Machine-learning estimates, not calculations

Task: estimate the ML-predicted r2SCAN+rVV10 result for P21212 Pd7Se4(110) on P63/mmc WB2(0001).
Answer: work of separation 4.04 J/m²